Estimates, from a fitted model

# ML-estimated band gap [eV]
CuZn(CN)$_4$: 4.34
YbScO$_3$: 4.30
Eu$_3$Gd$_{0.08}$Bi$_{3.92}$S$_9$: 1.06
Ru0.96Ni0.04P4: 0.43
CsZr$_2$InS$_6$: 2.10
Si$_{0.99}$Ge$_{0.01}$: 1.11
LiNd$_{0.04}$Dy$_{0.96}$S$_2$: 3.30
Al$_{1.56}$Fe$_{0.44}$O$_3$ (R$\bar{3}$c, #167): 3.21